Machine-learning estimates for possibly hypothetical materials:

ML-r2SCAN+U gives AuMnHfLa2O7 [R-3m, #166] an εs of 24.5.
ML-r2SCAN+rVV10 predicts that Tm3GaO6 [Cmc21] has an εs of 13.0.